Neural-network predictions for known or invented materials (not calculations):

Mg₂Rb₃I₂Br₅ (space group No. 139) / ML-r²SCAN with spin–orbit coupling / conduction-band spin splitting: 0.0 meV